# Estimates from a network trained on simulations for possibly hypothetical materials (not simulated directly)

1. Fm-3m Au(110) on P-4m2 InGaSb2(100) [zincblende (110)]: ML-r²SCAN+rVV10 (remark: this method failed a lab check) ideal work of separation 1.53 J/m²
2. magnesium tetraboride in P4/mbm, No. 127: ML-r²SCAN (remark: without LO-TO splitting) maximum zone-center phonon frequency (no LO-TO splitting) 1259 cm-1
3. PtCoO<sub>2</sub>/diamond(110) stack: ML-r²SCAN energy per unit interface area 3.30 J/m²
4. Y<sub>2</sub>O<sub>3</sub>-ZrO<sub>2</sub>-SiO<sub>2</sub> glass (41.8 mol% Y<sub>2</sub>O<sub>3</sub> and 14.2 mol% SiO<sub>2</sub>, balance ZrO<sub>2</sub>): ML-r²SCAN (remark: a learned potential made the glass) dielectric constant κ (static) 18.7
5. Sr<sub>2</sub>Sb<sub>2</sub>O<sub>5</sub> in I4<sub>1</sub>/amd, No. 141: ML-r²SCANh static k value 14.0
6. Ge<sub>4</sub>SbTe<sub>3</sub> (001) surface in I4/mmm, No. 139: an ML model of the study of adsorption in HSE06 (starting from r²SCAN's structures) energy of oxygen adsorption with the Heyd–Scuseria–Ernzerhof (HSE06) functional 1.17 eV
7. Pb(111) (Fm-3m)/GdTaO<sub>4</sub>(010) (P2/c): ML-r²SCAN+rVV10 (remark: this method failed a lab check) ideal work of separation 0.39 J/m²
8. Sr<sub>3</sub>GaTi<sub>2</sub>O<sub>9</sub> in P-3m1, No. 164: ML-HSE estimated bandgap 0.00 eV
9. Au(111) deposited on KBr(110) (rock salt structure): ML-r²SCAN+rVV10 (remark: this method failed a lab check) ideal work of separation 0.44 J/m²
10. C<sub>22</sub>H<sub>30</sub>N<sub>4</sub>O<sub>2</sub> in P-1, No. 2, N–C exchange defect, charge: 0: ML-r²SCAN site-exchange energy for two neighboring atoms 0.28 eV
11. Ba<sub>3</sub>Zn<sub>9</sub>Mo<sub>2</sub> in Immm, No. 71: ML-r²SCAN modulus of elasticity in shear 19.3 GPa
12. Zn<sub>2</sub>OTe in P-4m2, No. 115: ML-r²SCAN, quasi-harmonic to first order α<sub>V</sub>/3 at 300 K (r2SCAN) 9.0 ×10⁻⁶ K⁻¹
13. Fe2ZnB2 in Cmmm: ML-r²SCAN average linear thermal expansion coefficient at 300 K 10.0 ×10⁻⁶ K⁻¹
14. film of a-Ta<sub>0.6</sub>Si<sub>0.4</sub>O<sub>2.3</sub> on AlGaAs<sub>2</sub>: ML-r²SCAN with hybrid band edges (remark: a learned potential made the glass; this method failed a lab check) electron tunneling barrier 0.63 eV
15. Si<sub>0.8</sub>Ta<sub>0.2</sub>O<sub>x</sub>N<sub>y</sub> glass (N/(N+O) = 0.05): ML-HSE (remark: a learned potential made the glass) estimated electronic band gap taking tail states into account 4.34 eV
16. Ir(100) contact to monolayer HfSe<sub>2</sub>: ML-r²SCAN+rVV10 W<sub>ad</sub> (unrelaxed) 1.54 J/m²
17. Y<sub>3</sub>O<sub>4</sub>F in R-3m, No. 166: ML-HSE ε<sub>inf</sub> 3.56
18. VCo<sub>3</sub>Ga<sub>2</sub>C<sub>2</sub> in P3m1, No. 156: ML-r²SCAN estimated bandgap 0.00 eV
19. PbSe(111) (Fm-3m)/BaB<sub>2</sub>O<sub>4</sub>(11-20) (R3c) heterostructure: ML-r²SCAN+rVV10 with HSE06 band edges valence-band offset (PbSe minus BaB<sub>2</sub>O<sub>4</sub>) 3.51 eV
20. nickel dioxide in P-3m1, No. 164, substitutional F on the O site: ML-r²SCAN+rVV10 with HSE06 band edges (remark: further charges may be stable) (+/0) charge transition level above the VBM 1.34 eV
21. Sc2S3 in C2/c: ML-r²SCAN (remark: without LO-TO splitting) maximum zone-center phonon frequency (no LO-TO splitting) 368 cm-1
22. SnO<sub>2</sub>-ZnO-WO<sub>3</sub> glass (15 mol% ZnO and 12 mol% WO<sub>3</sub>, balance SnO<sub>2</sub>): ML-r²SCAN+rVV10 (remark: a learned potential made the glass) energy of formation ΔE<sub>f</sub> -1.79 eV per atom
23. Mg<sub>5</sub>Cr (001) surface in P4/mmm, No. 123: ML-r²SCAN vacuum work function 3.49 eV
24. junction between Al<sub>x</sub>Ga<sub>1−x</sub>N (x = 0.25) and In<sub>x</sub>Al<sub>1−x</sub>N (x = 0.25) on GaP(10−10): ML-HSE06 + SOC (remark: this method failed a lab check) conduction-band offset (In<sub>0.25</sub>Al<sub>0.75</sub>N minus Al<sub>0.25</sub>Ga<sub>0.75</sub>N) -0.31 eV